Approximate values: calculated results with some random noise added.

If approximate r2SCAN+rVV10 with HSE06 band edges is used for the cubic AlAs(110)/monoclinic Cu2SnS3(010) heterointerface, the resulting conduction offset (film less substrate) is about 1.36 eV.
What does approximate r2SCAN+rVV10 with HSE06 band edges give for the conduction offset (film less substrate) of the orthorhombic MoO3(100)/tetragonal BaS3(100) heterointerface? about -1.80 eV.
For P63mc ZnO(10-10) on P-3m1 Li2CeN2(0001), approximate r2SCAN+rVV10 with HSE06 band edges gives the conduction offset (film less substrate) as -1.26 eV.
Result for I41/amd TiO2(112) on I41/a CaWO4(001), approximate r2SCAN+rVV10 with HSE06 band edges level, conduction offset (film less substrate): -1.37 eV.
Approximate r2SCAN+rVV10 with HSE06 band edges conduction offset (film less substrate) for I4/mcm TlInTe2(100) on P-3m1 Ge2Sb2Te5(0001): -0.50 eV.
The approximate r2SCAN+rVV10 with HSE06 band edges value of the conduction offset (film less substrate) for the hexagonal MoTe2(0001)/tetragonal CuAlS2(101) heterointerface is -1.47 eV.
According to approximate r2SCAN+rVV10 with HSE06 band edges, the conduction offset (film less substrate) for the trigonal BaMg2Bi2(0001)/hexagonal perovskite Ba5Nb4O15(0001) heterointerface equals 0.54 eV.
Q: What is the approximate r2SCAN+rVV10 with HSE06 band edges conduction offset (film less substrate) for the hexagonal WS2(0001)/trigonal TiS2(0001) heterointerface? A: 1.87 eV.
At the approximate r2SCAN+rVV10 with HSE06 band edges level, the conduction offset (film less substrate) for the trigonal La2O3(01-11)/orthorhombic Ag2BaSnSe4(001) heterointerface is about 1.79 eV.
With approximate r2SCAN+rVV10 with HSE06 band edges, the conduction offset (film less substrate) for P63/mmc AgCoO2(0001) on R-3 CaPtF6(01-12) is 0.63 eV.
In approximate r2SCAN+rVV10 with HSE06 band edges, the conduction offset (film less substrate) associated with the orthorhombic Sc2Se3(001)/cubic MgS(100) heterointerface is -1.24 eV.
With the approximate r2SCAN+rVV10 with HSE06 band edges functional, the conduction offset (film less substrate) for the cubic MgAl2O4(100)/tetragonal CaHI(001) heterointerface works out to 0.64 eV.
For the tetragonal InGaP2(100) [zincblende (110)]/orthorhombic Pb3O4(100) heterointerface, the approximate r2SCAN+rVV10 with HSE06 band edges conduction offset (film less substrate) is about 0.36 eV.
For the trigonal TiS2(0001)/hexagonal ScAl3C3(0001) heterointerface, the conduction offset (film less substrate) expected from approximate r2SCAN+rVV10 with HSE06 band edges is -0.83 eV.
For a system consisting of Fddd Sc2Te3(001) on Amm2 BaTiO3(010), the approximate r2SCAN+rVV10 with HSE06 band edges conduction offset (film less substrate) is about 0.26 eV.
The table lists the approximate r2SCAN+rVV10 with HSE06 band edges conduction offset (film less substrate) for the trigonal Pr2O2Se(01-11)/orthorhombic Ba3P4(010) heterointerface (remark: 4f levels left out) as about 1.18 eV.
What does approximate r2SCAN+rVV10 with HSE06 band edges give for the conduction offset (film less substrate) of the orthorhombic OsAs2(010)/rhombohedral In6WO12(11-20) heterointerface? about -0.90 eV.
